| compound | space group | case | functional | remark | result |
|---|---|---|---|---|---|
| Ge(001)/TiTe interface | - | - | ML-r2SCAN with HSE06 band edges | this method failed a lab check | Φ_Bn 0.5 eV |
| Au5BiS4 | P-1, triclinic | (001) surface plane | ML-r2SCAN+rVV10 | - | γ_surf 0.4 J/m^2 |
| a-SiO2/a-HfO2 interface with Ca–Yb oxide interlayer (cation ratio 50:50) | - | - | ML-DFT-r2SCAN | a learned potential made the glass; this method failed a lab check; the HfO2 is largely crystalline | ΔVt -0.60 V |
| C4KSi2Ta | R-3m, rhombohedral | - | ML-DFT-r2SCAN | - | K_0 129 GPa |
| Cs5YMo4O16 | C2/c | Y on Cs's site, in the growth that favours it most | ML-r2SCAN with HSE06 band edges | further charges may be stable | formation energy with the Fermi level at midgap 0.2 eV |
| CuAu(101)/γ-LiAlO2-structured LiAlO2(100) interface | - | - | ML-r2SCAN+rVV10 with HSE06 band edges | - | Φ_Bn 2.8 eV |
| AlN(000-1)/Ni2Ga3 interface | - | - | ML-DFT-r2SCAN | - | specific interface energy γ_i 2.1 J/m^2 |
| Ga3Hf2Mn | R-3m, rhombohedral | (21-31) surface plane | ML-DFT-r2SCAN | - | γ_surf 1.7 J/m^2 |